These calculated values have been blurred a little, so none is exact

Within approximate HSE06 hybrid DFT, chlorine at the carbon position (Cl_C) in 4H-silicon carbide is found to have an E(0/+) - E_VBM of 2.38 eV. Within approximate HSE06 hybrid DFT, the titanium–oxygen complex (Ti_Zr–Oᵢ) in monoclinic zirconia is found to have an E(0/+) - E_VBM of 1.49 eV.